A fitted model's guesses (not first-principles results)

At the ML-DFT-r2SCAN level, Zn3Sn4 (Immm) shows a Re(ε) at 633 nm of -36.9.